Approximate values: calculated results with some random noise added.

When Mg in place of Al or Ga at the interface of Al0.5Ga0.5As on GaAs(001) (1.56×10¹⁴ per cm²) is treated with approximate hybrid DFT (HSE06), the relative energy when substituting for Ga in the first Al0.5Ga0.5As atomic layer (main interface site = 0) is 0.0 eV.
In this work, the peak energy of the highest guest-atom jump for migration of the Nb_Sn–V_Sn pair in rutile stannic oxide (P4_2/mnm, 3- charge state) at the approximate DFT (r2SCAN) level is about 3.19 eV.
For Hf on Ga's site next to a vacancy of Ga in beta-Ga2O3 (C2/m) (remark: the host may rearrange around Hf_Ga–v_Ga(+1); Hf_Ga–v_Ga can rearrange into a lower defect; v_Ga(+2) can rearrange into a lower defect; the host may rearrange around v_Ga(+2); v_Ga can rearrange into a lower defect), the binding energy Eb (Fermi level at the host's own trapped hole's level, isolated defects minus complex) expected from approximate hybrid DFT (HSE06) is -1.25 eV.
This section concerns a Σ13(510) grain boundary in molybdenum with oxygen occupying interstitial position 1 and carbon occupying interstitial position 3, whose segregation energy normalized by the number of defects in approximate DFT (r2SCAN) is about -1.75 eV.
Using approximate hybrid DFT (HSE06), we find that the binding energy Eb (neutral defects, isolated defects minus complex) for the complex formed by an Y atom occupying a Hf lattice site and an Y atom occupying a Hf lattice site (Y_Hf–Y_Hf) in hafnium orthosilicate (I4_1/amd) is about 0.1 eV.
With approximate HSE06+SOC, the hole barrier from Al0.0625Ga0.9375As0.8125P0.1875 into Al0.875Ga0.125As0.8125P0.1875 for an Al0.0625Ga0.9375As0.8125P0.1875/Al0.875Ga0.125As0.8125P0.1875 heterostructure on GaAs(001) is 0.7 eV.
Based on approximate hybrid DFT (HSE06), the (+1/0) defect level above the top of the valence band for B on Si's site next to Se on Si's site in diamond cubic Si (Fd-3m) is estimated at 1.07 eV.
For the complex formed by an O-site vacancy and a Sr atom occupying a Hf lattice site (V_O–Sr_Hf) in o-hafnium dioxide (Pca2_1), approximate hybrid DFT (HSE06) gives the binding energy Eb (Sr_Hf^-2 + V_O^+1 -> (Sr_Hf–V_O)^-1, isolated defects minus complex) as 1.7 eV.
Q: What is the approximate r2SCAN+rVV10 with HSE06 band edges electron barrier from InP into Sr2Ta2O7 for the orthorhombic Sr2Ta2O7(010)/cubic InP(100) heterojunction? A: 0.28 eV.
The 3D migration energy Em (upper bound) obtained with approximate DFT (r2SCAN) for diffusion of interstitial Pt in hexagonal lanthanum(III) oxide (P-3m1, neutral charge state) is 1.95 eV.
Question: For the Al dopant occupying Si site 3 in plane 2 of an amorphous Ti0.62Si0.38 contact to Si (1 Ti and 4 Si nearest neighbors, sample 1), what is the ΔΦBn in approximate r2SCAN (VASP, relaxed)? Answer: about 0.40 eV.
The value we adopt for the approximate r2SCAN+rVV10 with HSE06 band edges hole barrier from BeS into CaMg2Bi2 of the cubic BeS(110)/trigonal CaMg2Bi2(10-11) heterojunction is about -3.8 eV.
Note on Al on Si's site next to Al on Si's site in Si2N2O (Cmc21): (-1/-2) defect level above the top of the valence band with approximate hybrid DFT (HSE06) is 2.11 eV.
